Read every value below as a machine-learned estimate of what the stated method would give, not as a calculation or measurement. Some random noise has been added.

The ML-predicted r2SCAN+rVV10 functional places the interfacial work of separation (both surfaces relaxed, impurity retained by the one that binds it more strongly) for an interface holding C at a dose of 1.0e15 cm^-2 between Ni(111) and β-gallia-type Al2O3(100) (remark: this method failed a lab check: a work of adhesion's change between two substrates) at 0.4 J/m2.
The impurity-modified work of separation obtained with ML-predicted r2SCAN for monoclinic tungsten trioxide-type WO3(010) coated with Pd(111), with O impurities at 4.5e14 cm⁻² at the boundary (remark: not checked against measurements) is about 0.21 J/m².
What does ML-predicted r2SCAN give for the relaxed work of adhesion of the Cu(111)-on-zircon-type HfSiO4(100) interface carrying an amount of Al equivalent to 3/4 ML (remark: not checked against measurements)? 0.6 J/m2.
The ML-predicted r2SCAN+rVV10 number for the work of separation of the In(101)/N-ended tungsten carbide-type TaN(0001) boundary decorated with S at 0.57 monolayer coverage (remark: this method has passed no lab check, and failed one on pairs that react) is 1.2 J/m2.
Note that the ML-predicted r2SCAN relaxed separation work for the Au(001)-on-scheelite-type HfGeO4(001) interface carrying S at 5.1 atoms per nm² (remark: not checked against measurements) is 0.1 J/m2.
Our ML-predicted r2SCAN estimate of the separation energy per unit area (after relaxation, impurity kept on the side that minimizes the energy) for the interface between CoAl(110) and TiSi2(001) (C54 structure) containing S at a coverage of 2/3 ML (remark: not checked against measurements) is 1.4 J/m2.
The entry for an overlayer of Zn(0001) on Ta2C(01-12) (anti-CdI2 structure) with 9.9 atoms of Mg per square nanometre at the buried interface (remark: this method has passed no lab check, and failed one on pairs that react) records the ML-predicted r2SCAN+rVV10 relaxed film-substrate work of separation as 2.0 J/m².
As for Re(0001) in contact with zircon-type YVO4(100) across an interface containing B at an areal density of 4.5 nm^-2 (remark: this method failed a lab check: a work of adhesion's change between two substrates), the relaxed adhesion energy (work per area to split the interface, minimized over which surface keeps the impurity) with ML-predicted r2SCAN+rVV10 comes out at 1.2 J/m².
Turning to the TiN(001)/Zr-ended orthorhombic perovskite-type SrZrO3(010) junction incorporating 1.3e15 atoms/cm² of B (remark: this method failed a lab check: a work of adhesion's change between two substrates), the ML-predicted r2SCAN+rVV10 work of separation (relaxed separated slabs minus the joined interface, per unit area, with the impurity on its preferred side) amounts to 1.8 J/m2.
System: Ag(001) on Sr-ended orthorhombic perovskite-type SrHfO3(010) with 1.4e15 B atoms per square centimetre trapped beneath the film (remark: this method failed a lab check: a work of adhesion's change between two substrates); functional: ML-predicted r2SCAN+rVV10; relaxed work of separation (cost per unit area of detaching the film, with the impurity on the more favourable face): 1.2 J/m².
